Estimates for ideal, clean interfaces

Task: estimate the surrogate r2SCAN+rVV10 result for a copper monotelluride (001) (Pmmn)/ZrPtGe(100) (Pnma) stack.
Answer: work of separation per unit area 2.3 J/m^2

Q: What does surrogate r2SCAN+rVV10 give for a CaZn2P2(0001) (P-3m1)/red lead (100) (Pbam) stack?
A: The work of separation per unit area is 0.8 J/m^2.

Task: estimate the surrogate r2SCAN+rVV10 result for a Cu2SnTe3(121) (Imm2)/germanium monosulfide (100) (Pnma) stack (remark: this method failed a lab check: work of separation).
Answer: work of separation per unit area 0.3 J/m^2

Q: What does surrogate r2SCAN+rVV10 give for an YbHg(110) (Pm-3m)/CoGa(110) (Pm-3m) stack?
A: The work of separation per unit area is 2.2 J/m^2.

Task: estimate the surrogate r2SCAN+rVV10 result for a NbIr(101) (P4/mmm)/Zr5Te4(110) (I4/m) stack.
Answer: work of separation per unit area 2 J/m^2

Task: estimate the surrogate r2SCAN+rVV10 result for a SrPd5(10-10) (P6/mmm)/sodium magnesium fluoride (010) (Pnma) stack (remark: this method failed a lab check: work of separation).
Answer: work of separation per unit area 0.7 J/m^2

Q: What does surrogate r2SCAN+rVV10 give for an erbium(0001) (P63/mmc)/calcium dialuminate (100) (C2/c) stack (remark: this method failed a lab check: work of separation)?
A: The work of separation per unit area is 1.7 J/m^2.

Task: estimate the surrogate r2SCAN+rVV10 result for a beryllium(0001) (P63/mmc)/PrPt2(100) (Fd-3m) stack.
Answer: work of separation per unit area 3.2 J/m^2

Task: estimate the surrogate r2SCAN+rVV10 result for a rhodium(111) (Fm-3m)/Ir3Si(101) (I4/mcm) stack.
Answer: work of separation per unit area 5 J/m^2

Task: estimate the surrogate r2SCAN+rVV10 result for a zirconium disilicide (001) (Cmcm)/platinum(111) (Fm-3m) stack.
Answer: work of separation per unit area 4.7 J/m^2

Task: estimate the surrogate r2SCAN+rVV10 result for a Ti2AlC(0001) (P63/mmc)/scandium oxysulfide (0001) (P63/mmc) stack (remark: this method failed a lab check: work of separation).
Answer: work of separation per unit area 2.3 J/m^2

Task: estimate the surrogate r2SCAN+rVV10 result for a scandium arsenide (100) (Fm-3m)/Cu3Au(111) (Pm-3m) stack.
Answer: work of separation per unit area 1.7 J/m^2

Task: estimate the surrogate r2SCAN+rVV10 result for a bismuth iridate (110) (Fd-3m)/barium magnesium fluoride (010) (Cmc21) stack (remark: this method failed a lab check: work of separation).
Answer: work of separation per unit area 0.7 J/m^2

Q: What does surrogate r2SCAN+rVV10 give for a LaPt2(110) (Fd-3m)/gallium phosphide (110) (F-43m) stack (remark: this method failed a lab check: work of separation)?
A: The work of separation per unit area is 2.1 J/m^2.

Q: What does surrogate r2SCAN+rVV10 give for a niobium arsenide (001) (I41md)/Ti2Se(100) (Pnnm) stack?
A: The work of separation per unit area is 3.8 J/m^2.

Task: estimate the surrogate r2SCAN+rVV10 result for a nickel monoboride (111) (Cmcm)/tungsten(110) (Im-3m) stack.
Answer: work of separation per unit area 4.8 J/m^2

Task: estimate the surrogate r2SCAN+rVV10 result for a tantalum(110) (Im-3m)/Co2Al9(001) (P21/c) stack.
Answer: work of separation per unit area 4.2 J/m^2

Q: What does surrogate r2SCAN+rVV10 give for I4/mmm Pt2Si(100) on Pm-3m ScAl3(111)?
A: The work of separation per unit area is 3.1 J/m^2.

Q: What does surrogate r2SCAN+rVV10 give for an Ir4Si5(001) (P21/m)/nickel disilicide (110) (Fm-3m) stack?
A: The work of separation per unit area is 2.5 J/m^2.

Q: What does surrogate r2SCAN+rVV10 give for a thorium mononitride (111) (Fm-3m)/cadmium selenide (10-10) (P63mc) stack (remark: this method failed a lab check: work of separation)?
A: The work of separation per unit area is 1.8 J/m^2.

Task: estimate the surrogate r2SCAN+rVV10 result for a trinickel diselenide (10-11) (R32)/trititanium aluminide (0001) (P63/mmc) stack.
Answer: work of separation per unit area 3 J/m^2

Q: What does surrogate r2SCAN+rVV10 give for Pnma Ir3Si4(100) on I4/mcm Ta2B(101)?
A: The work of separation per unit area is 4.9 J/m^2.

Task: estimate the surrogate r2SCAN+rVV10 result for a cadmium(0001) (P63/mmc)/ditungsten carbide (111) (Pbcn) stack.
Answer: work of separation per unit area 2.5 J/m^2

Task: estimate the surrogate r2SCAN+rVV10 result for P42/mnm ZnF2(101) on Fm-3m Rb2S(111).
Answer: work of separation per unit area 0.4 J/m^2